Neural-network predictions for materials that may not exist (not calculations)

[ML-r2SCAN+rVV10] Si₂N₂O(100) covered by Zr₃Te(100), coincidence cell 3 (remark: this method failed a lab check): work of interfacial separation = 3.5 J m⁻²